Estimates, from a fitted model

# ML-estimated Debye temperature Θ_D [K]; ML-estimated mean atomic volume [Å^3]; ML-estimated thermal conductivity [W m⁻¹ K⁻¹]
Y₆NiSb₂ | 245, 27, 3.34
cubic GaAs₀.₁₃P₀.₈₇ (#216) | 424, 21, 27.5
LiAl₀.₁₇Zn₀.₈₃ | 342, 15.4, 52
SbPd₂Pb | 164, 20, 15.5
CaCu2P2 | 357, 15.9, 18.6
F10Rb6Ti | 234, 19.6, 0.98
CaO0.95S0.05 | 625, 14.4, 15.2
YbV₆Sb₆ | 284, 19.5, 2.80